formula; method; mass density ρ_m [g/cm^3]
SiYOxNy glass (Si:Y = 78:22, O:N = 70:30); an ML model of a learned potential; 3.2
SiLaAlOxNy glass (Si:La:Al = 81:12:7, O:N = 91:9); an ML model of a learned potential; 2.9
SiTaScOxNy glass (Si:Ta:Sc = 47:42:11, O:N = 76:24); an ML model of a learned potential; 5.0
Si0.81Al0.19O1.905 glass; an ML model of a learned potential; 2.2
SiAlYOxNy glass (Si:Al:Y = 65:23:12, O:N = 61:39); an ML model of a learned potential; 3.1
Si0.77La0.23O1.885 glass; an ML model of a learned potential; 3.2
amorphous S18Ga16Te51Se15; an ML model of a learned potential; 5.0
amorphous Si49Ti33Sr18 oxynitride with 18% N; an ML model of a learned potential; 3.4
amorphous Al33La32Si19Ta16 oxide; an ML model of a learned potential; 5.0
Mg0.6Sc0.26Si0.14O1.27 glass; an ML model of a learned potential; 3.2
amorphous Sb29Te52Se19; an ML model of a learned potential; 5.8
amorphous Sb36Si25Se17S22; an ML model of a learned potential; 3.9